Machine-learning estimates, not calculations

formula & theory & remark & result \\
\hline
C2/c SrAl4O7(100) on Fdd2 PtF4(010) & ML-estimated r²SCAN+rVV10 & - & work of separation (WoS) 1.32 J/m2 \\
CoPt(101) on a ScB$_{12}$(111) substrate & ML-estimated r²SCAN+rVV10 & - & work of separation (WoS) 4.97 J/m2 \\
Ba$_{3}$SnO(100) on a DyH$_{2}$(111) substrate & ML-estimated r²SCAN+rVV10 & - & work of separation (WoS) 0.93 J/m2 \\
ZrB$_{2}$(11$\bar{2}$0) on a TaN(10$\bar{1}$1) [P$\bar{6}$m2] substrate & ML-estimated r²SCAN+rVV10 & - & work of separation (WoS) 4.09 J/m2 \\
TaNi$_{2}$(001) on a MoGe$_{2}$(100) substrate & ML-estimated r²SCAN+rVV10 & - & work of separation (WoS) 3.77 J/m2 \\
Ti(0001) bonded to C49-type TiSi$_{2}$(001) & ML-estimated r²SCAN+rVV10 & this method has passed no lab check, and failed one on pairs that react & interfacial cleavage energy 4.1 J/m2 \\
Nb$_{3}$Sn(110) on an AuZn(110) substrate & ML-estimated r²SCAN+rVV10 & - & work of separation (WoS) 3.92 J/m2 \\
Pt$_{2}$Si(101) on a Tm(0001) substrate & ML-estimated r²SCAN+rVV10 & - & work of separation (WoS) 4.12 J/m2 \\